Surrogate-model predictions

Cmmm Ta5B6(010) on P42/mnm MgF2(110) / estimated r2SCAN+rVV10 (remark: this method failed a lab check: work of separation) / work of separation 0.9 J/m²
Fm3̄m Pt (100)/Pnnm InS (100) / estimated r2SCAN+rVV10 (remark: this method failed a lab check: work of separation) / work of separation 1.8 J/m²